Estimates, from a fitted model

Exercise 4. Use the fact that the ML-estimated phonon thermal conductivity of EuONb is 5.7 W/mK.